Estimated by a model fitted to DFT

Ni5Ge3 (110) with a HfB2 (11-20) overlayer | ML-predicted r2SCAN+rVV10 | interface separation energy: 4.09 J/m²
Pm-3m Ti3InN(110) on Fd-3m ZnAl2O4(110) | ML-predicted r2SCAN+rVV10 (remark: this method failed a lab check: work of separation) | interface separation energy: 3.02 J/m²
Fm-3m Ni(111) on P63/mmc Ti2AlC(0001) | ML-predicted r2SCAN+rVV10 | interface separation energy: 5.33 J/m²
TaN (10-10) [P-6m2] with a TmIn3 (110) overlayer | ML-predicted r2SCAN+rVV10 | interface separation energy: 1.85 J/m²